Output of a DFT surrogate for possibly hypothetical materials (not simulated directly).

When a neutral Ca vacancy in NaCaO(OH) (Cmcm) (Ca-rich) is calculated with ML-r2SCAN meta-GGA, the defect formation energy is 8.4 eV.